A fitted model's guesses for materials that may not exist

Q: What does ML-DFT-r2SCAN give for amorphous Sb31S12Se57 (remark: a learned potential made the glass)?
A: The static dielectric constant is 23.7.

Q: What does ML-r2SCAN+rVV10 give for triclinic MgSn2O8 (P1) (remark: without LO-TO splitting)?
A: The top zone-centre optical mode is 1112 1/cm.

Q: What does ML-DFT-r2SCAN give for a (010)-oriented surface of monoclinic Mg2ZnTe3 (Cc)?
A: The ionization potential (IP) is 5.92 eV.

Task: estimate the ML-DFT-r2SCAN result for V_{Pd}× in tetragonal Pd5CsSe (P4/mmm) (at the Pd-rich extreme).
Answer: formation energy 0.02 eV

Q: What does ML-DFT-r2SCAN give for a (100)-oriented surface of monoclinic InSCl (P21/c)?
A: The ionization potential (IP) is 7.54 eV.

Q: What does ML-DFT-r2SCAN give for antiperovskite Fe3CuN?
A: The E_form is 0.00 eV atom⁻¹.

Q: What does ML-DFT-r2SCAN give for the Re–B antisite pair in tetragonal Ta2ReB2 (P4/mbm) (charge: 0)?
A: The energy cost of swapping two nearby atoms is 4.58 eV.

Task: estimate the ML-DFT-r2SCAN result for the (10-1) surface of NiMnO3 (P-1).
Answer: ionization potential (IP) 6.10 eV

Q: What does ML-r2SCAN+rVV10 with HSE06 band edges give for Im-3m Ta(110) on Cmc21 Si2N2O(100) (remark: this method failed a lab check)?
A: The φBn is 3.57 eV.

Q: What does ML-r2SCAN+rVV10 give for tetragonal LaBi2O4F (P4/mmm)?
A: The κL (avg., isotopically pure, 300 K, r2SCAN-BTE) is 5.1 W/m·K.

Q: What does an ML model of a dielectric-dependent hybrid + SOC give for the PbHfxGe1−xO3 (x = 0.5)/PbSnO3 heterojunction, strained to NdScO3 (001) (remark: this method failed a lab check)?
A: The ΔEc (PbSnO3 relative to PbHf0.5Ge0.5O3) is -0.39 eV.

Q: What does an ML model of a dielectric-dependent hybrid + SOC give for the β-Al0.5In0.25Ga1.25O3/β-(AlxGa1−x)2O3 (x = 0.25) heterojunction, strained to β-Al0.5In0.5GaO3 (−201) (remark: this method failed a lab check)?
A: The ΔEv (β-Al0.5In0.25Ga1.25O3 relative to β-Al0.5Ga1.5O3) is 0.10 eV.

Q: What does ML-r2SCAN+rVV10 give for monoclinic Bi(SH)2Cl (P21/m)?
A: The modulus of rigidity (G) is 11.2 GPa.

Task: estimate the ML-DFT-r2SCAN result for orthorhombic Sr5Ta4ZnO15 (Cmmm).
Answer: modulus of rigidity (G) 84 GPa

Q: What does ML-DFT-r2SCAN give for the Cu–Pd antisite pair in tetragonal Ti2PdCu (P4/mmm) (charge: 0)?
A: The energy cost of swapping two nearby atoms is -0.02 eV.

Q: What does ML-r2SCAN+rVV10 give for tetragonal Ag2MnInSe4 (I-4)?
A: The predicted VBM–CBM gap is 0.00 eV.

Q: What does ML-r2SCAN with HSE06's shift give for amorphous Al70La30 oxide (remark: a learned potential made the glass; this method failed a lab check)?
A: The predicted Eg (Tauc) is 6.03 eV.

Task: estimate the ML-r2SCANh result for monoclinic ScZnHgSO6 (C2).
Answer: εs 10.6

Task: estimate the ML-DFT-HSE06 result for H_{i} in orthorhombic In2AlN3 (Cmc21) (remark: further charges may be stable).
Answer: transition level ε(+/0) measured from the VBM 2.06 eV

Q: What does ML-r2SCAN+rVV10 give for a-SiC11N8 (mass density 2.459 g cm⁻³) (remark: a learned potential made the glass)?
A: The formation energy per atom is -0.14 eV atom⁻¹.

Q: What does ML-r2SCAN+rVV10 give for Fm-3m Pd(111) on Fd-3m Si(111) (remark: this method failed a lab check)?
A: The work of interfacial separation is 4.14 J m⁻².

Task: estimate the ML-r2SCAN+rVV10 result for monoclinic NaTlBeI4 (P21/m).
Answer: me* 0.76 m_e

Task: estimate the ML-r2SCAN+rVV10 with HSE06 band edges result for P-421m BaS3(100) on Fm-3m RbBr(100).
Answer: ΔEv (BaS3 relative to RbBr) 1.43 eV

Q: What does ML-DFT-r2SCAN give for a (010)-oriented surface of monoclinic NbSb3O8 (Pc) (from the bulk band edges)?
A: The ionization potential (IP) is 6.57 eV.

Q: What does ML-r2SCANh give for cubic Th2PoO6 (P-43m)?
A: The εs is 40.2.

Q: What does ML-r2SCAN+U give for monoclinic C8H14O5 (P21) (remark: without LO-TO splitting)?
A: The top zone-centre optical mode is 3137 1/cm.

Task: estimate the ML-DFT-r2SCAN result for amorphous Zr72Mg28 (remark: a learned potential made the glass).
Answer: formation energy per atom 0.14 eV atom⁻¹

Q: What does ML-r2SCAN+rVV10 with HSE06 band edges give for Mg_{Cu} in tetragonal Cu2MgSiTe4 (I-42m) (remark: further charges may be stable)?
A: The transition level ε(+/0) measured from the VBM is 1.51 eV.

Task: estimate the ML-DFT-HSE06 result for a-Ge27.3Ti6O66.7 (remark: a learned potential made the glass).
Answer: predicted band gap including tail states 4.79 eV

Task: estimate the ML-DFT-HSE06 result for a-Si18.5La11.4Ti3.6Al2.1O64.4 (remark: a learned potential made the glass).
Answer: predicted band gap including tail states 4.97 eV

Task: estimate the ML-DFT-r2SCAN result for rhombohedral AcNi2In (R-3m).
Answer: E_form -0.33 eV atom⁻¹

Q: What does an ML model of the study of adsorption in HSE06 (starting from r2SCAN+rVV10's structures) give for the (20-1) surface of PdGeSe3 (C2/m)?
A: The HSE06 adsorption energy of CO is -0.10 eV.